compound & space group & system & theory & remark & result \\
\hline
KZnAlAs2 & Pnma & - & ML-HSE06+D3 & - & estimated bandgap energy 1.41 eV \\
PdPb$_{2}$/AlN (0001) & - & - & ML-r2SCAN with HSE06 band edges & this method failed a lab check & n-type barrier height 2.30 eV \\
Ir (100) contact to 1L TiS$_{3}$ & - & - & ML-r2SCAN+rVV10 with HSE06 band edges & this method failed a lab check & n-type barrier height 0.07 eV \\
KNaGa$_{2}$Te$_{4}$ & C2/c, monoclinic & - & ML-r2SCAN+rVV10 & - & estimated bandgap energy 1.46 eV \\
film of Ga (010) on SrO (001) & - & - & ML-r2SCAN+rVV10 with HSE06 band edges & - & n-type barrier height 2.30 eV \\
Y$_{2}$Hf$_{2}$O$_{5}$Se$_{2}$ & I4/mmm, tetragonal & N-for-O substitution (N$_{\mathrm{O}}$) & ML-HSE06 hybrid DFT & further charges may be stable & charge-state transition level (−/0) referenced to the VBM 0.09 eV \\
Cd$_{3}$BeS$_{4}$ & I-42m, tetragonal & migration of the S interstitial, path: the easiest & ML-r2SCAN on a learned potential's paths & - & migration energy 0.51 eV \\
Na$_{4}$Si$_{6}$Ni$_{3}$Sn$_{6}$Te$_{4}$P$_{4}$ & P-1, triclinic & - & ML-DD-RSH-CAM & - & estimated bandgap energy 0.73 eV \\
Na$_{2}$Li$_{4}$Co$_{3}$Te$_{6}$F$_{3}$ & P-3m1, trigonal & - & ML-r2SCAN meta-GGA & - & estimated bandgap energy 0.06 eV \\
K$_{2}$HgO$_{2}$ (110) [I4/mmm] on TbNiSb (110) [F-43m] & - & - & ML-r2SCAN+rVV10 & this method failed a lab check & interfacial work of separation 1.35 J/m² \\
TlNi15CrSi7O32 & R3m & - & ML-r2SCAN+U & - & bulk modulus 203 GPa \\
Al(111) on ZrO2(210) (polar orthorhombic hafnia structure) & - & - & ML-r2SCAN+rVV10 with HSE06 band edges & - & n-type barrier height 1.32 eV \\
Y$_{4}$Zr$_{4}$O$_{5}$N$_{4}$I$_{6}$ & I-4m2, tetragonal & (112) face & ML-r2SCAN meta-GGA & - & ionization potential 5.29 eV \\
GaSbS$_{3}$ & Pnma, orthorhombic & (031) face, from the bulk band edges & ML-HSE06 hybrid DFT & - & ionization potential 6.38 eV \\
CoZr$_{3}$S$_{6}$ & P31m, trigonal & - & ML-r2SCAN meta-GGA & - & bulk modulus 53 GPa \\
PdVSe$_{4}$ (2L) & - & - & ML-r2SCAN+rVV10 & this method failed a lab check & work of adhesion 0.402 J/m² \\
Nb$_{4}$Ni$_{2}$Au$_{9}$F$_{9}$ & R-3, rhombohedral & - & ML-r2SCAN meta-GGA & - & estimated bandgap energy 0.00 eV \\
Ag$_{2}$MgSn$_{2}$Cl$_{8}$ & P-1, triclinic & (112) face & ML-r2SCAN+rVV10 & - & surface energy 0.24 J/m² \\
Cu$_{2}$MgSiTeSe$_{3}$ & Cm, monoclinic & N-for-Te substitution (N$_{\mathrm{Te}}$) & ML-DD-RSH-CAM & further charges may be stable & charge-state transition level (−/0) referenced to the VBM 0.19 eV \\
Mg$_{3}$In$_{6}$HgSe$_{8}$S$_{5}$ & P2$_{1}$2$_{1}$2$_{1}$, orthorhombic & - & ML-r2SCAN+rVV10 & - & G-modulus 16.5 GPa \\
non-crystalline Zr$_{26.2}$Ba$_{10.7}$O$_{63.1}$ & - & - & ML-r2SCAN+rVV10 & a learned potential made the glass & modulus of elasticity 89 GPa \\
Sr$_{2}$Ta$_{3}$O$_{8}$ & C2/m, monoclinic & - & ML-r2SCAN meta-GGA & without LO-TO splitting & highest phonon wavenumber at q = 0 (without LO–TO splitting) 703 1/cm \\
Sr$_{2}$LaSbN & P4/mmm, tetragonal & - & ML-r2SCAN meta-GGA & - & G-modulus 38.6 GPa \\
BaSrB$_{4}$O$_{8}$ & P2, monoclinic & - & ML-r2SCAN+rVV10, quasi-harmonic to first order & - & mean linear thermal expansion coefficient at 300 K from r2SCAN 9.5 ×10⁻⁶ K⁻¹ \\